Properties predicted by machine learning for known or invented materials (not simulated directly):

We ran ML-HSE06 with spin–orbit coupling on the CdS0.1875Te0.8125/Hg0.0625Cd0.9375Te heterojunction, (001) orientation, at the in-plane lattice constant of MgS0.0625Te0.9375 (remark: this method failed a lab check) and found that its hole barrier from the first layer into the second is -0.2 eV. We ran ML-r²SCAN+rVV10 on a (100) slab of Sr3RhO5 (strontium rhodium oxide) [P4/ncc] and found that its surface energy is 1.1 J/m². We ran ML-HSEsol on SiB4S4 [I-4] and found that its estimated band gap is 2.3 eV. When amorphous Zr0.68In0.16As0.16 is calculated with ML-r²SCAN+rVV10 (remark: a learned potential made the glass), the Young's modulus is 94 GPa. When VO(AsO4) [P42/mbc] is calculated with ML-r2SCAN meta-GGA, the electron effective mass is 5 electron masses. When Cs6Li3GaSb4 (cesium lithium gallium antimonide) [P6_3/mmc] (300 K) is calculated with ML-r²SCAN+rVV10, the isotopically pure lattice thermal conductivity is 0.6 W/(m K). We ran ML-r2SCAN meta-GGA on the (0001) surface of Al7Se10 [R32] (from the bulk band edges) and found that its ionization energy is 5.9 eV. When HfNi2Ga on ZnO(0001) is calculated with ML-r2SCAN meta-GGA, the interface energy is -1.9 J/m². We ran ML-r²SCAN with HSE06 band edges on VNi3 on AlGaN2(0001) (remark: this method failed a lab check) and found that its electron barrier is 1.6 eV. We ran ML-r²SCAN+rVV10 on amorphous Sn37Ga25S20La18 oxide (remark: a learned potential made the glass) and found that its density is 5.4 g/cm³. When Li on Mg's site in Cd3MgS4 [P-43m] (in the growth that favours it most) is calculated with ML-r²SCAN with HSE06 band edges (remark: further charges may be stable), the formation energy with Fermi level in mid gap is 0.4 eV. We ran ML-r²SCAN with hybrid band edges on an amorphous Nb0.6Hf0.4O2.3/Si3Ge gate stack (remark: a learned potential made the glass; this method failed a lab check) and found that its electron barrier is 0.6 eV. When O7ScSi2Y [C2] is calculated with ML-HSE06 hybrid DFT, the static dielectric constant is 10. We ran ML-r²SCAN+rVV10 on amorphous aluminum sodium germanium oxynitride (Na/(Al+Na+Ge) = 0.13, Ge/(Al+Na+Ge) = 0.08, N/(N+O) = 0.44) (remark: a learned potential made the glass) and found that its density is 3.2 g/cm³. We ran ML-r2SCAN meta-GGA on the (1-11) surface of SrCa2Sb2Ir4 [P1] and found that its work function is 3.5 eV. We ran ML-r²SCAN with HSE06 band edges on the Ho_i defect in Ho3GaO6 (holmium gallium oxide) [Cmc2_1] (remark: further charges may be stable; 4f levels left out) and found that its transition level above valence band (+1/0) is 4.7 eV.